Machine-learning estimates for possibly hypothetical materials (not calculations)

GaCaGeN3 (P21) / ML-DFT-r2SCAN / rigidity modulus 81 GPa